Crystal  Space group  Method  Result
Cs2LiPuCl6  Fm-3m  ML-r2SCAN+U+rVV10  F_vib including zero-point energy at 1000 K -492 meV/atom
BaAgMgF6  C2/c  ML-r2SCAN shifted to the HSE06 gap  refractive index at a wavelength of 589 nm 1.54
Pd5Sb  Cmmm  ML-r2SCAN  magnetic moment per atom 0.000 μB/atom
La2Rh3Ir3P4  P2/m  ML-r2SCAN  bare Drude plasma energy 2.86 eV